At the ML-r2SCAN level, tetragonal Ba3Cu7Sc3Ti9 (I-4) shows a spectral width of the hyperbolic regime of 0.000 eV.
According to ML-r2SCAN, tetragonal CuMg4Zn (I422) has a spectral width of the hyperbolic regime of 0.000 eV.
At the ML-r2SCAN level, orthorhombic Au5Ca6Ge (Cmmm) shows a spectral width of the hyperbolic regime of 0.000 eV.
According to ML-r2SCAN, tetragonal BaNi6Zn (P4/mmm) has a spectral width of the hyperbolic regime of 0.000 eV.
At the ML-r2SCAN level, monoclinic Ag6Au4Pd7Zr2 (C2/m) shows a spectral width of the hyperbolic regime of 0.000 eV.
According to ML-r2SCAN, La5Al9CoPPt3 (P21) has a spectral width of the hyperbolic regime of 0.000 eV.
At the ML-r2SCAN level, hexagonal Cu15Ni (P-6m2) shows a spectral width of the hyperbolic regime of 0.000 eV.
At the ML-r2SCAN level, monoclinic Cr2Mo5Ni70Ti3 (Cm) shows a spectral width of the hyperbolic regime of 0.000 eV.
At the ML-r2SCAN level, tetragonal Fe6PPd6Pt27Sr (P4/mmm) shows a spectral width of the hyperbolic regime of 0.000 eV.
At the ML-r²SCAN+rVV10 level, trigonal AsBaBi (P3m1) shows a spectral width of the hyperbolic regime of 0.112 eV.
According to ML-r2SCAN, orthorhombic BBeTi (Cmcm) has a spectral width of the hyperbolic regime of 0.002 eV.
According to ML-r2SCAN, Pd6Au2Sn (C2/m) has a spectral width of the hyperbolic regime of 0.000 eV.
At the ML-r2SCAN level, orthorhombic BCuHf (Cmcm) shows a spectral width of the hyperbolic regime of 0.069 eV.
At the ML-r2SCAN level, Ti5AuIn2 (I4/mmm) shows a spectral width of the hyperbolic regime of 0.000 eV.
At the ML-r2SCAN level, rhombohedral HfTaZn17 (R3m) shows a spectral width of the hyperbolic regime of 0.000 eV.
At the ML-r2SCAN level, orthorhombic AlPd2Pt (Pnma) shows a spectral width of the hyperbolic regime of 0.000 eV.
At the ML-r2SCAN level, orthorhombic CaMg6Zr5 (Cmmm) shows a spectral width of the hyperbolic regime of 0.000 eV.
At the ML-r2SCAN level, monoclinic Au6BaGa4Sr (P2/m) shows a spectral width of the hyperbolic regime of 0.000 eV.
According to ML-r2SCAN, tetragonal GeMg2Pt3 (P4/mmm) has a spectral width of the hyperbolic regime of 0.000 eV.
According to ML-r2SCAN, HfAu4Zn2 (R-3m) has a spectral width of the hyperbolic regime of 0.000 eV.
According to ML-r2SCAN, monoclinic AlMo3O2 (C2/m) has a spectral width of the hyperbolic regime of 0.188 eV.
At the ML-r2SCAN level, orthorhombic Ca2Pt2Si (Immm) shows a spectral width of the hyperbolic regime of 0.351 eV.
At the ML-r2SCAN level, tetragonal Ag4FeIn4Ti3Zn4 (P4mm) shows a spectral width of the hyperbolic regime of 0.000 eV.
According to ML-r2SCAN, trigonal Ba3Ca6In3Sn3Tl8 (P3m1) has a spectral width of the hyperbolic regime of 0.000 eV.